Calculated results with some random noise added

| Compound | Space group | System | Method | Remark | Result |
|---|---|---|---|---|---|
| bixbyite In2O3 | Ia-3 | N in place of one O atom | approximate HSE06 | - | +2/0 level, VBM-referenced 1.65 eV |
| ferroelectric orthorhombic HfO2 | - | first-neighbour pair formed by Sc on the Hf sublattice and a single Sr atom replacing Hf | approximate HSE06 | the host may rearrange around Sc_Hf–Sr_Hf(+2); the host may rearrange around Sc_Hf–Sr_Hf(+1) | transition level above valence band (+2/+1) 0 eV |
| Hf0.5Zr0.5O2 in hafnia's polar orthorhombic form, with Hf and Zr in alternate (001) planes | - | Y-on-Zr substitution and a single Ga atom replacing Hf side by side | approximate HSE06 | the host may rearrange around Ga_Hf–Y_Zr(+1) | ε(+1/0) measured down from the conduction band edge 5.11 eV |
| β-Ga2O3 | - | nearest-neighbor pair of substitutional sulfur on the oxygen sublattice and substitutional lithium on the gallium sublattice | approximate HSE06 | Li_Ga–S_O(+6) may not be converged; Li_Ga–S_O(+4) has rearranged away from the named sites | transition level above valence band (+6/+4) 0.02 eV |